At the ML-r²SCAN level, HfMnNi2 [P4/mmm] shows a plasma frequency ωp of 4.30 eV. According to ML-r²SCAN, CaLu2O4 [P21/c] has an estimated E_gap of 4.37 eV. At the ML-HSE06 + SOC level, the interface of InAs0.3125P0.6875 with In0.1875Al0.8125As0.75Sb0.25, strained to InAs (110) (remark: this method failed a lab check) shows a valence band offset ΔEv (positive if lower in In0.1875Al0.8125As0.75Sb0.25) of -0.20 eV. According to ML-RPBE, the (22-1) surface of Sr3MgSn3 [C2/m] has a ΔE_N (RPBE) of 0.25 eV. According to ML-r²SCAN, Y6Ti2VB8 [Fmm2] has a rigidity modulus of 69 GPa. At the ML-r²SCAN level, Ca4Mg15Zn9Ag2 [Cmmm] shows a rigidity modulus of 24.7 GPa. At the ML-r²SCAN level, the (100) facet of Ca3CrO6 [C2/c] shows a specific surface energy of 0.64 J/m2. At the ML-r²SCAN level, Sn3O4 [P21/c] (remark: without LO-TO splitting) shows a top zone-centre optical mode of 667 1/cm.